Neural-network predictions for materials that may not exist

C1 Fe2 Zn2 [P-3m1, trigonal] by ML-r²SCAN -> sunlight absorbed by an opaque piece 43.0 %
RbLaIF3 [P-1] by ML-r2SCAN shifted to the HSE06 gap -> refractive index at long wavelengths 1.70
Ba3SnCl8 [I4/mmm] by ML-r2SCAN+rVV10 -> hole mass (in the ab plane) 1.63 m_e
Pd2 Pt1 Tm1 [Cmcm, orthorhombic] by ML-r²SCAN -> reflectance (650 nm) 47.7 %